Neural-network predictions for materials that may not exist (not simulated directly):

Calculations on a neutral Bi vacancy in Bi4Te3S3 (P21/m) (Bi-rich) with ML-r2SCAN+rVV10 yield a change in total magnetic moment of 0.86 μ_B.
Calculations on a neutral vacancy on the platinum sublattice (V(Pt)) in Ba3Pt2As4 (C2/m) (μ_Pt at the Pt-rich limit) with ML-r2SCAN+rVV10 yield a change in total magnetic moment of 0.00 μ_B.
Calculations on a neutral vacancy on the oxygen sublattice (V(O)) in GdBO3 (gadolinium borate) (Pnma) (μ_O at the O-rich limit) with ML-r2SCAN yield a change in total magnetic moment of 0.01 μ_B.
Calculations on a neutral Pt vacancy in Pt2Si3 (Pnma) (Pt-rich) with ML-r2SCAN yield a change in total magnetic moment of 0.00 μ_B.
Calculations on a neutral vacancy on the sulfur sublattice (V(S)) in MgBeS2 (Pna2_1) (μ_S at the S-rich limit) with ML-r2SCAN yield a change in total magnetic moment of 0.00 μ_B.
Calculations on a neutral Mo vacancy in CaMoO4 (Pnma) (Mo-rich) with ML-r2SCAN yield a change in total magnetic moment of 0.00 μ_B.
Calculations on a neutral S vacancy in HfTiS6 (Pm) (S-rich) with ML-r2SCAN+rVV10 yield a change in total magnetic moment of 0.00 μ_B.
With ML-r2SCAN, we obtain for a neutral vacancy on the barium sublattice (V(Ba)) in BaCu3(BO3)2F2 (P-3) (μ_Ba at the Ba-rich limit) a change in total magnetic moment of 0.89 μ_B.
With ML-r2SCAN+U, we obtain for a neutral Ga vacancy in TaGa3As2O12 (P2/c) (Ga-rich) a change in total magnetic moment of 0.99 μ_B.
With ML-r2SCAN, we obtain for a neutral O vacancy in ScVO4 (P-1) (O-rich) a change in total magnetic moment of 1.89 μ_B.
Calculations on a neutral vacancy on the yttrium sublattice (V(Y)) in YGe3 (Pmmn) (μ_Y at the Y-rich limit) with ML-r2SCAN yield a change in total magnetic moment of -0.01 μ_B.
With ML-r2SCAN, we obtain for a neutral S vacancy in CaS2O7 (P-1) (S-rich) a change in total magnetic moment of 0.03 μ_B.
With ML-r2SCAN, we obtain for a neutral Pd vacancy in Y3Pd4Ge4 (Immm) (Pd-rich) a change in total magnetic moment of -0.01 μ_B.
Calculations on a neutral Co vacancy in LaCo (P4/nmm) (Co-rich) with ML-r2SCAN yield a change in total magnetic moment of 1.08 μ_B.
Calculations on a neutral S vacancy in ZnSc4Sb2S (P-6m2) (S-rich) with ML-r2SCAN yield a change in total magnetic moment of 0.00 μ_B.
Calculations on a neutral vacancy on the nickel sublattice (V(Ni)) in Ni3Zn (Pm-3m) (μ_Ni at the Ni-rich limit) with ML-r2SCAN yield a change in total magnetic moment of -0.49 μ_B.